Values estimated by a neural network

| compound | functional | remark | result |
|---|---|---|---|
| junction between AlₓGa₁₋ₓN (x = 0.0625) and InₓGa₁₋ₓN (x = 0.3125), (101̄0) orientation, at the in-plane lattice constant of GaN | ML-HSE06 + spin-orbit coupling | this method failed a lab check | electron barrier from Al₀.₀₆₂₅Ga₀.₉₃₇₅N into In₀.₃₁₂₅Ga₀.₆₈₇₅N -0.81 eV |
| junction between InₓAl₁₋ₓP (x = 0.875) and In₀.₃₁₂₅Al₀.₃₇₅Ga₀.₃₁₂₅As, (001) orientation, at the in-plane lattice constant of In₀.₈₇₅Al₀.₁₂₅As | ML-HSE06 + spin-orbit coupling | this method failed a lab check | electron barrier from In₀.₈₇₅Al₀.₁₂₅P into In₀.₃₁₂₅Al₀.₃₇₅Ga₀.₃₁₂₅As -0.10 eV |
| Zn0.75Mg0.25S0.5Se0.5/Si0.96875Sn0.03125 on GaAs(001) | ML-HSE06 + spin-orbit coupling | this method failed a lab check | electron barrier from Zn₀.₇₅Mg₀.₂₅S₀.₅Se₀.₅ into Si₀.₉₆₈₇₅Sn₀.₀₃₁₂₅ -0.57 eV |
| junction between ZnTe and In₀.₂₅Al₀.₄₃₇₅Ga₀.₃₁₂₅As₀.₃₁₂₅Sb₀.₆₈₇₅, (001) orientation, at the in-plane lattice constant of InAs | ML-HSE06 + spin-orbit coupling | this method failed a lab check | electron barrier from ZnTe into In₀.₂₅Al₀.₄₃₇₅Ga₀.₃₁₂₅As₀.₃₁₂₅Sb₀.₆₈₇₅ -0.57 eV |
| junction between In₀.₈₁₂₅Al₀.₁₂₅Ga₀.₀₆₂₅As and GaAs, (110) orientation, at the in-plane lattice constant of GaSb | ML-HSE06 + spin-orbit coupling | this method failed a lab check | electron barrier from In₀.₈₁₂₅Al₀.₁₂₅Ga₀.₀₆₂₅As into GaAs -0.15 eV |
| junction between In₀.₂₅Al₀.₀₆₂₅Ga₀.₆₈₇₅Sb and Al₀.₇₅Ga₀.₂₅As₀.₀₆₂₅Sb₀.₉₃₇₅, (001) orientation, at the in-plane lattice constant of In₀.₈₇₅Al₀.₁₂₅As | ML-HSE06 + spin-orbit coupling | this method failed a lab check | electron barrier from In₀.₂₅Al₀.₀₆₂₅Ga₀.₆₈₇₅Sb into Al₀.₇₅Ga₀.₂₅As₀.₀₆₂₅Sb₀.₉₃₇₅ 0.34 eV |
| junction between InP and Al₀.₉₃₇₅Ga₀.₀₆₂₅As₀.₅Sb₀.₅, (110) orientation, at the in-plane lattice constant of GaSb | ML-HSE06 + spin-orbit coupling | this method failed a lab check | electron barrier from InP into Al₀.₉₃₇₅Ga₀.₀₆₂₅As₀.₅Sb₀.₅ 0.90 eV |
| junction between InₓAl₁₋ₓSb (x = 0.25) and CdS₁₋ₓSeₓ (x = 0.75), (110) orientation, at the in-plane lattice constant of GaSb | ML-HSE06 + spin-orbit coupling | this method failed a lab check | electron barrier from In₀.₂₅Al₀.₇₅Sb into CdS₀.₂₅Se₀.₇₅ -1.18 eV |
| junction between GaAs₁₋ₓPₓ (x = 0.5625) and Ge, (110) orientation, at the in-plane lattice constant of Ge | ML-HSE06 + spin-orbit coupling | this method failed a lab check | electron barrier from GaAs₀.₄₃₇₅P₀.₅₆₂₅ into Ge -0.20 eV |
| junction between AlₓGa₁₋ₓSb (x = 0.5625) and In₀.₇₅Ga₀.₂₅As₀.₅P₀.₅, (001) orientation, at the in-plane lattice constant of Al₀.₉₃₇₅Ga₀.₀₆₂₅Sb | ML-HSE06 + spin-orbit coupling | this method failed a lab check | electron barrier from Al₀.₅₆₂₅Ga₀.₄₃₇₅Sb into In₀.₇₅Ga₀.₂₅As₀.₅P₀.₅ -1.12 eV |
| In0.1875Ga0.8125As/AlSb on InAs(001) | ML-HSE06 + spin-orbit coupling | this method failed a lab check | electron barrier from In₀.₁₈₇₅Ga₀.₈₁₂₅As into AlSb 1.23 eV |
| junction between InAs and MgTe, (110) orientation, at the in-plane lattice constant of CdSe₀.₆₈₇₅Te₀.₃₁₂₅ | ML-HSE06 + spin-orbit coupling | this method failed a lab check | electron barrier from InAs into MgTe 1.72 eV |
| junction between AlAs₁₋ₓSbₓ (x = 0.375) and Cd₀.₅₆₂₅Mg₀.₄₃₇₅S₀.₇₅Se₀.₂₅, (001) orientation, at the in-plane lattice constant of InP | ML-HSE06 + spin-orbit coupling | this method failed a lab check | electron barrier from AlAs₀.₆₂₅Sb₀.₃₇₅ into Cd₀.₅₆₂₅Mg₀.₄₃₇₅S₀.₇₅Se₀.₂₅ -0.59 eV |
| junction between InₓAl₁₋ₓN (x = 0.125) and InₓAl₁₋ₓN (x = 0.0625), (0001) orientation, at the in-plane lattice constant of AlN | ML-HSE06 + spin-orbit coupling | this method failed a lab check | electron barrier from In₀.₁₂₅Al₀.₈₇₅N into In₀.₀₆₂₅Al₀.₉₃₇₅N 0.41 eV |
| junction between ZnₓMg₁₋ₓSe (x = 0.8125) and AlP₁₋ₓSbₓ (x = 0.3125), (001) orientation, at the in-plane lattice constant of InP | ML-HSE06 + spin-orbit coupling | this method failed a lab check | electron barrier from Zn₀.₈₁₂₅Mg₀.₁₈₇₅Se into AlP₀.₆₈₇₅Sb₀.₃₁₂₅ -0.05 eV |
| junction between GaSb and In₀.₃₇₅Al₀.₆₂₅As₀.₈₇₅Sb₀.₁₂₅, (001) orientation, at the in-plane lattice constant of GaSb | ML-HSE06 + spin-orbit coupling | this method failed a lab check | electron barrier from GaSb into In₀.₃₇₅Al₀.₆₂₅As₀.₈₇₅Sb₀.₁₂₅ -0.18 eV |